Machine-learning estimates, not calculations

| formula | space group | case | method | remark | result |
|---|---|---|---|---|---|
| argutite (germanium dioxide) | - | S-on-O substitution next to a Lu-on-Ge substitution | estimated HSE06 | shallow levels aren't counted | E<sub>c</sub> − ε(5+/3+) 3.04 eV |
| diamond (carbon) | - | substitutional Sn atom next to a substitutional Na atom | ML-estimated HSE06 | shallow levels aren't counted | E<sub>c</sub> − ε(0/−) 3.46 eV |
| C-type scandium oxide | - | C interstitial defect next to a Mg-on-Sc substitution | ML-estimated HSE06 | shallow levels aren't counted | E<sub>c</sub> − ε(0/−) 2.17 eV |
| h-boron nitride | P6<sub>3</sub>/mmc | vanadium interstitial defect next to a Fe interstitial defect | ML-HSE06 | shallow levels aren't counted | E<sub>c</sub> − ε(0/−) 0.87 eV |
| baddeleyite (zirconia) | - | Zn-on-Zr substitution next to a N-on-O substitution | ML-estimated HSE06 | shallow levels aren't counted | E<sub>c</sub> − ε(2+/+) 3.22 eV |
| InGaZnO4 | P2/m | Fe on Zn's site next to Mn on Zn's site, an ordered alloy | ML-predicted HSE06 | shallow levels aren't counted | E<sub>c</sub> − ε(+/0) 0.71 eV |
| 4H-silicon carbide | - | Mn interstitial defect next to a Co interstitial defect | surrogate HSE06 | shallow levels aren't counted | E<sub>c</sub> − ε(2+/+) 1.57 eV |
| α-quartz silica | - | Na interstitial defect next to a Re-on-Si substitution | ML-predicted HSE06 | shallow levels aren't counted | E<sub>c</sub> − ε(4+/3+) 7.52 eV |